ML estimates (not first-principles results)

Compound, Symmetry, Case, Functional, Remark, Result
Sn3SrS4, Pm, -, ML-r2SCAN+rVV10, -, valence-band density-of-states effective mass 0.55 m0
Ti(0001)/Ta2O5(100) (B-type pentoxide structure) interface, -, -, ML-r2SCAN+rVV10, this method failed a lab check, work of adhesion (capped at twice the metal surface energy) 3.26 J m-2
Mg4NiSn, C2/m, -, ML-r2SCAN, -, lowest plasmon energy ħω_pl 12.4 eV
FeLi6S4 (10-10), P63mc, from the bulk band edges, ML-HSE06, -, EA 1.85 eV
EuP3O9, P21/c, -, ML-r2SCAN+rVV10 shifted to the HSE06 gap, -, Abbe number (ν_d) 28.6
SnTi2Y, I4/mmm, -, ML-r2SCAN, -, lowest plasmon energy ħω_pl 14.8 eV
In2ZnPt2, P-3m1, -, ML-r2SCAN, -, L* 73.9
GaAuAl6Ba2, R-3m, -, ML-r2SCAN, -, unscreened intraband plasma energy 3.37 eV